Surrogate-model predictions for known or invented materials (not simulated directly):

Crystal, Space group, Method, Estimated bandgap [eV]
Cs2RaTe2, Cmc2_1, ML-G0W0 with spin-orbit coupling, 3.2
Sr20As4Se7S7, C2/m, ML-HSE06 hybrid DFT, 1.7
Eu2Al14SO24, P4/nmm, ML-HSE06 hybrid DFT, 1.3
Y3BiRu4O14, R-3m, ML-HSE06 hybrid DFT, 1.3